Surrogate-model predictions

compound  theory  remark  result
L12 CuAu3(110) with a tetragonal Sn(101) overlayer  surrogate r²SCAN+rVV10  -  work of separation per unit area 2.07 J/m2
I4/m Hf5Te4(110) on P-43m Cu3NbS4(100)  surrogate r²SCAN+rVV10  this method failed a lab check: work of separation  work of separation per unit area 0.98 J/m2
Ta(110) on a TiSi2(111) (C54 structure) substrate  surrogate r²SCAN+rVV10  this method has passed no lab check, and failed one on pairs that react  interface separation energy 4.04 J/m2
bcc Cs(110) with an α-Ti3SiC2(0001) overlayer  surrogate r²SCAN+rVV10  -  work of separation per unit area 1.23 J/m2
trigonal Ni2In3(01-11) with a cubic RhSi(100) overlayer  surrogate r²SCAN+rVV10  -  work of separation per unit area 2.16 J/m2
cubic LaN(100) with a cubic Si(100) overlayer  surrogate r²SCAN+rVV10  -  work of separation per unit area 3.33 J/m2
hexagonal Ti2AlC(0001) with a hexagonal CuS(0001) overlayer  surrogate r²SCAN+rVV10  -  work of separation per unit area 5.33 J/m2
cubic AgBr(100) with a δ-NbN(100) overlayer  surrogate r²SCAN+rVV10  this method failed a lab check: work of separation  work of separation per unit area 0.9 J/m2
Co(0001) on a TiSi2(001) (C54 structure) substrate  surrogate r²SCAN+rVV10  this method has passed no lab check, and failed one on pairs that react  interface separation energy 4.36 J/m2
Pd(111) on a Mo2C(110) (ζ-Fe2N type) substrate  surrogate r²SCAN+rVV10  this method has passed no lab check, and failed one on pairs that react  interface separation energy 4.21 J/m2
hexagonal Pt2Si3(0001) with a cubic CoAl(110) overlayer  surrogate r²SCAN+rVV10  -  work of separation per unit area 2.94 J/m2
tetragonal CsN3(100) with a tetragonal CoSn2(101) overlayer  surrogate r²SCAN+rVV10  this method failed a lab check: work of separation  work of separation per unit area 0.32 J/m2
cubic SrS(100) with a TiO2(100) [P42/mnm] overlayer  surrogate r²SCAN+rVV10  -  work of separation per unit area 0.42 J/m2
cubic Rb2PtCl6(111) with an orthorhombic Ag3Sn(100) overlayer  surrogate r²SCAN+rVV10  this method failed a lab check: work of separation  work of separation per unit area 0.46 J/m2
Rh(111) on N-ended Ti3AlN(111) (antiperovskite structure)  surrogate r²SCAN+rVV10  this method has passed no lab check, and failed one on pairs that react  interface separation energy 4.45 J/m2
fcc Pd(111) with a CsCl-type NdHg(110) overlayer  surrogate r²SCAN+rVV10  -  work of separation per unit area 3.43 J/m2
P63/mmc Re(0001) on Pa-3 MgTe2(110)  surrogate r²SCAN+rVV10  this method failed a lab check: work of separation  work of separation per unit area 2.01 J/m2
tetragonal Bi2O2Se(101) with a hexagonal Hf2S(0001) overlayer  surrogate r²SCAN+rVV10  this method failed a lab check: work of separation  work of separation per unit area 3.92 J/m2
spinel Co3O4(111) with a hcp Os(10-11) overlayer  surrogate r²SCAN+rVV10  this method failed a lab check: work of separation  work of separation per unit area 3.43 J/m2
cubic YZn(100) with a tetragonal Nb5Se4(100) overlayer  surrogate r²SCAN+rVV10  -  work of separation per unit area 1.78 J/m2
CsCl-type TbZn(110) with a hexagonal Tm(0001) overlayer  surrogate r²SCAN+rVV10  -  work of separation per unit area 2.41 J/m2
cubic V3Si(111) with a bcc K(111) overlayer  surrogate r²SCAN+rVV10  -  work of separation per unit area 0.94 J/m2
orthorhombic BaB2Se6(001) with a cubic CoGa(110) overlayer  surrogate r²SCAN+rVV10  this method failed a lab check: work of separation  work of separation per unit area 0.91 J/m2
half-Heusler DyNiSb(110) with a hexagonal Ti(0001) overlayer  surrogate r²SCAN+rVV10  this method failed a lab check: work of separation  work of separation per unit area 3.08 J/m2
pyrite-type PdAs2(110) with a fcc Cu(100) overlayer  surrogate r²SCAN+rVV10  -  work of separation per unit area 2.1 J/m2
cubic ZrRu(100) with an orthorhombic V3B4(001) overlayer  surrogate r²SCAN+rVV10  -  work of separation per unit area 5.24 J/m2
tetragonal Sr2TiO4(001) with an orthorhombic YGe3(010) overlayer  surrogate r²SCAN+rVV10  this method failed a lab check: work of separation  work of separation per unit area 2.21 J/m2
cubic ScSb(100) with a hexagonal AuSn(10-11) overlayer  surrogate r²SCAN+rVV10  -  work of separation per unit area 1.15 J/m2
Fm-3m LaH2(111) on Fm-3m Cu(110)  surrogate r²SCAN+rVV10  -  work of separation per unit area 2.24 J/m2
I4/mmm Cs2HgO2(001) on I4/mmm K2MgH4(001)  surrogate r²SCAN+rVV10  -  work of separation per unit area 0.21 J/m2
orthorhombic SrZnO2(100) with a hexagonal HfB2(11-20) overlayer  surrogate r²SCAN+rVV10  this method failed a lab check: work of separation  work of separation per unit area 2.66 J/m2
orthorhombic Sr2Nb2O7(010) with a hexagonal NbAu2(11-20) overlayer  surrogate r²SCAN+rVV10  this method failed a lab check: work of separation  work of separation per unit area 1.3 J/m2